ML-r2SCAN+rVV10 predicts that the Mo(111)/ML GaS contact has an unrelaxed work of adhesion of 2.59 J/m².